* monoclinic Rb2NaVCl6(010) slab (space group C2/m), from the bulk band edges: ML-r2SCAN+U E_vac − E_VBM 6.5 eV